Estimates, from a fitted model

For each compound: ML-estimated linear thermal expansion coefficient [10⁻⁶/K]; ML-estimated volume modulus [GPa]; ML-estimated Debye temperature [K]; ML-estimated atomic volume [Å³ per atom]
S₂P, 21.6 13.0 205 24.1
lithium aluminum disulfide (LiAlS₂), 9.0 50 420 19.69
TiV₂O₇, 0.7 58 435 15.24
HMn₃, 17.9 130 494 9.83
LiN, 29.0 47.1 576 9.28
Na₀.₉₄Ti₀.₈₂Ni₀.₁₈O₂ (R3̄m, #166), 14.1 132 579 10.80
Nd₀.₀₃Ca₄.₉₇P₃O₁₂F, 13.1 96 551 12.49
Rb₁.₄Cs₀.₆CO₃, 29.6 27.9 206 18.92
Ca₂Fe₆S₂O₁₇, 8.9 104 469 12.08
SrGa₂SnSe₆, 11.4 35.3 204 26.9
Ni₂Mo₀.₉Pb₂.₁O₈, 12.0 87 293 13.38
AlEuF₆Li, 16.1 61 394 12.65
Gd₂In₄Si₆O₂₁, 4.5 157 491 12.17
Mo₀.₁₁Ru₀.₈₉, 7.0 314 512 13.80
NaBiSi₂O₆, 11.9 63 398 13.16
bromine chloride (BrCl), 50.4 7.5 128 30.6
K₀.₉₈Na₀.₀₂GaSiO₄ (P6₃, #173), 12.1 57 415 14.64
Zn₀.₀₂Mg₃.₄₇Y₀.₀₁Sb₂, 22.9 39.1 232 25.9
Li₆Ge₂O₇, 14.9 72 594 10.22
CrInMoO6, 7.7 164 487 11.36
Ga₂Co, 14.1 128 411 14.31
Hg₃Al₂Si₆O₁₈, 2.7 117 436 13.31
Pt0.776Pd0.194S2, 9.1 50 251 18.36
FeVPdO, 11.8 171 307 11.81
KCl0.04F0.96, 34.5 31.0 326 19.67
Ca₂Ag₂TeO₆, 13.0 104 334 13.98
Zn2Si, 13.6 77 413 17.36
LaCrH₄O₅, 15.5 74 440 9.46
Pd₀.₃₄Au₀.₆₆, 13.0 174 206 16.10
V5SiGa0.1Sn1.9, 10.8 142 410 15.38
Al₂.₀₁SiO₅.₆₅F₀.₃₅H₀.₄₃, 6.6 165 816 9.48
Al2As3H3O9, 19.3 38.2 401 11.81